Estimates, from a fitted model

Each compound, then its ML-estimated energy gap [electronvolts]
Zn0.96Mn0.04S = 3.59
Mg0.85Ni0.15Sc2S4 = 2.49
Er0.08Al3.92C3 = 2.12
AgAs₀.₂Sb₀.₈Se₂ = 0.92
K₂YVWO₁₁ = 2.71
Zn6Ga3Cd2Ag3Se14 = 1.83
MgAlInSe4 = 2.82
Dy₃Ti₂BSe₃O₇ = 1.25